Predictions of a model fitted to DFT for real and hypothetical materials (not simulated directly):

With ML-r²SCANh, we obtain for In3AlP4 [P4/n] a formation enthalpy of -0.4 eV/atom.